orthorhombic Bi1 Br14 Cs2 Cu1 Mn3 (space group #71) / ML-r2SCAN+U+rVV10 / magnetization M 0.56 μB per atom
ZnGa3Pd6Au2 (space group P-1) / ML-r2SCAN meta-GGA / magnetization M 0.00 μB per atom